Neural-network predictions for known or invented materials (not simulated directly)

ML-r2SCAN+U run on CCdO₃ (R3̄c, #167) finished: mean linear CTE at 300 K = 8 ppm/K
ML-r2SCAN+rVV10 with HSE06 band edges run on Ag(111) on BaWO4(001) (scheelite structure) finished: Φ_Bn = 2.2 eV
ML-DFT-HSE06 run on B₆O₁₂Te (R3̄, #148) finished: optical permittivity ε_opt = 2.6
ML-HSE06+SOC run on interface of In₀.₂₅Al₀.₀₆₂₅Ga₀.₆₈₇₅As with In₀.₃₇₅Al₀.₆₂₅As₀.₃₇₅P₀.₆₂₅ (substrate: GaAs(001)) (remark: this method failed a lab check) finished: VBM of In₀.₂₅Al₀.₀₆₂₅Ga₀.₆₈₇₅As relative to In₀.₃₇₅Al₀.₆₂₅As₀.₃₇₅P₀.₆₂₅ = 0.6 eV
ML-r2SCAN+rVV10 with HSE06 band edges run on ordered BaSe₀.₅S₀.₅ (R3̄m, #166), point defect La(Ba) (remark: further charges may be stable) finished: ε(0/1+) − E_v = 2.9 eV
ML-DFT-r2SCAN run on amorphous 68SiO₂–32ZrO₂ (mol%) (remark: a learned potential made the glass) finished: static dielectric constant ε_0 = 7.1
ML-DFT-HSE06 run on BiTiWO6 (C2) finished: estimated VBM–CBM gap = 1.4 eV
ML-DFT-r2SCAN run on Ba₃P₂ (Ia3̄, #206) finished: B_0 = 27 GPa